Machine-learning estimates, not calculations

Task: estimate the ML-DFT (r2SCAN) result for Va_Au-mediated Cu_Au diffusion in Au.
Answer: migration barrier 0.45 eV

Task: estimate the ML-hybrid DFT (HSE06) result for the selenium-hydrogen pair (Se_O–Hᵢ) in hexagonal La₂O₃ (remark: shallow levels aren't counted).
Answer: (7+/5+) defect level above the top of the valence band 0.49 eV

Task: estimate the ML-predicted hybrid DFT (HSE06) result for the indium-oxygen pair (InHf–OHf) in monoclinic HfO₂ in P2₁/c.
Answer: pair binding energy (positive = bound) for In_Hf′ + O_Hf•• → (In_Hf-O_Hf)• 0.84 eV

Q: What does ML-predicted hybrid DFT (HSE06) give for B on Zr's site next to Mg on Si's site in ZrSiO4 in I41/amd?
A: The pair binding energy (positive = bound) for B_Zr• + Mg_Si• → (B_Zr-Mg_Si)•• is 1.77 eV.

Task: estimate the ML-estimated hybrid DFT (HSE06) result for the chlorine-chromium pair (Cl_C–Crᵢ) in 3C-SiC (remark: shallow levels aren't counted).
Answer: (2+/+) defect level above the top of the valence band 1.62 eV

Task: estimate the surrogate hybrid DFT (HSE06) result for the nitrogen-carbon pair (N_Ge–Cᵢ) in Ge.
Answer: pair binding energy (positive = bound) for N_Ge× + Cᵢ× → (N_Ge-Cᵢ)× 2.71 eV

Task: estimate the ML-predicted hybrid DFT (HSE06) result for the arsenic-boron pair (AsGe–BSi) in zinc-blende SiGe (an ordered alloy).
Answer: pair binding energy (positive = bound) for As_Ge• + B_Si′ → (As_Ge-B_Si)× 0.36 eV

Task: estimate the estimated hybrid DFT (HSE06) result for La on Hf's site next to W on Hf's site in HfSiO4 in I41/amd (remark: shallow levels aren't counted).
Answer: (2-/3-) defect level above the top of the valence band 6.53 eV